Predictions of a model fitted to DFT for possibly hypothetical materials (not calculations)

With ML-HSE06, we obtain for orthorhombic Ir1 La1 Sb2 [Cmcm, #63] an estimated band gap of 0.00 eV.
With ML-DD-r²SCANH with spin-orbit coupling, we obtain for Sr4Sb2O [I4/mmm] an estimated band gap of 1.78 eV.
With ML-HSE06, we obtain for monoclinic Cs1 O1 Si1 Te2 Tl1 [C2/m, #12] an estimated band gap of 2.25 eV.
Calculations on LaCd2PN4 [P31m] with ML-HSE06 yield an estimated band gap of 1.91 eV.
Calculations on BaMgVF6 [P-31c] with ML-HSE06 yield an estimated band gap of 3.55 eV.
Calculations on tetragonal Cr1 Mg15 Se32 [I4, #79] with ML-HSE06 yield an estimated band gap of 1.26 eV.
Calculations on Ba2FeSbS2 [Pnma] with ML-HSE06 yield an estimated band gap of 0.86 eV.
Calculations on tetragonal Cu1 Ge1 Hg1 Sc1 Te4 [I4̄, #82] with ML-HSE06 yield an estimated band gap of 1.05 eV.
With ML-HSE06, we obtain for Y5V2Te7 [P1] an estimated band gap of 0.29 eV.
With an ML model of an optimally tuned hybrid with spin-orbit coupling, we obtain for monoclinic Ag2 In2 Se3 Te1 [C2, #5] an estimated band gap of 1.10 eV.
Calculations on orthorhombic Al1 Mg2 Na2 O12 P3 [Iba2, #45] with ML-evGW0 yield an estimated band gap of 9.19 eV.
Calculations on orthorhombic H7 Sr3 Tc1 [Immm, #71] with ML-HSE06 yield an estimated band gap of 2.35 eV.